Machine-learned estimates follow: all values approximate what the named method would give, and none is a calculation or measurement. Some random noise has been added.

The relaxed adhesion energy (work per area to split the interface, minimized over which surface keeps the impurity) that surrogate r2SCAN assigns to Pd(111)/Ti-ended TiB2(0001) (aluminium diboride structure) with Ti at 5.4 atoms per nm² between film and substrate (remark: not checked against measurements) is about 3.4 J/m².
In the case of the Os(0001)/MoN(10-10) (δ-MoN structure) boundary decorated with 8.5 Zr atoms per square nanometre (remark: not checked against measurements), the relaxed interfacial work of separation from surrogate r2SCAN is 3.2 J/m².
Note that the surrogate HSE06 incremental interstitial binding energy for germanium containing the Pt interstitial attached to the dopant-decorated vacancy Se3V (remark: all defects neutral) is 1.48 eV.
Checked the surrogate r2SCAN dopant segregation energy (positive if the dopant prefers the semiconductor interior to every interface site) for ZrNi2Si2 (relaxed from COD 1530965) on Si(001) with substitutional S at the interface (remark: an idealized interface) and got -2.6 eV.
In the surrogate r2SCAN+rVV10 description of Ru(0001) on ZrC(110) (rock salt structure) with a sheet density of 9.6e14 Cr atoms per cm² trapped beneath the film (remark: this method has passed no lab check, and failed one on pairs that react), the impurity-modified work of separation is 5.0 J/m².
Note on Sn(100) deposited over 6.6e14 atoms/cm² of Cl on TiSi2(010) (C54 structure) (remark: not checked against measurements): film-substrate work of separation (including relaxation, with the impurity remaining on the surface where it is more stable) with surrogate r2SCAN is 0.2 J/m2.
Note that the surrogate r2SCAN+rVV10 work of separation (relaxed, with the impurity staying on whichever surface gives the lower energy) for Ru(0001) deposited over Cl at a coverage of 0.56 ML on B-ended aluminium diboride-type VB2(0001) (remark: this method has passed no lab check, and failed one on pairs that react) is 0.56 J/m².
Using surrogate HSE06, we find that the pair binding strength (energy by which the neutral pair lies below its separate neutral constituents) for a defect pair in CeO2 (Fm-3m) with Cu at a site normally held by Ce next to substitutional Y on the Ce site is about 0.3 eV.
Our surrogate r2SCAN estimate of the work of separation for Ni(111) on rock salt-type ZrN(110) with C at 0.18 monolayer coverage trapped beneath the film (remark: not checked against measurements) is 3.9 J/m2.
We consider substitutional Be on the Ge site and an interstitial Zr atom side by side in Ge (Fd-3m), for which the surrogate HSE06 pair dissociation energy (energy needed to split the neutral pair into isolated neutral defects) is 1.94 eV.
With exchange and correlation described by surrogate HSE06, the defect-defect binding energy for N at a site normally held by As with Ta at an interstitial site as its nearest neighbour in zinc-blende AlAs (remark: all defects neutral) is about 0.83 eV.
Note that the surrogate HSE06 trapping energy (energy released when the neutral cluster binds one more neutral interstitial) for an extra vanadium atom between lattice sites attached to a vacancy whose nearest neighbours include one N in Si is 3.5 eV.
Density functional theory with surrogate HSE06 puts the binding energy (cost of moving the two defects far apart, all species neutral) for the V_Sc defect and Ni occupying one Sc site in adjacent positions in the Sc2O3 (Ia-3) lattice at about 0.7 eV.
The surrogate HSE06 functional places the pair stabilization energy (energy saved by combining two neutral defects into a neutral complex) for one Ba atom in place of a host Zn atom immediately neighbouring an extra Ru atom between lattice sites in ZnS at 0.2 eV.
The entry for an interstitial N atom with the Bi-on-Zr substitution as its nearest neighbour in HfZrO4 (Pc) records the surrogate HSE06 binding energy (energy released when two neutral defects form a neutral pair) as 3.86 eV.
The surrogate r2SCAN result for the segregation energy per atom (most stable interface position minus a position inside the semiconductor) of the Sc interstitial placed at the Mg-on-Si(001) interface (remark: an idealized interface) is -1.64 eV.
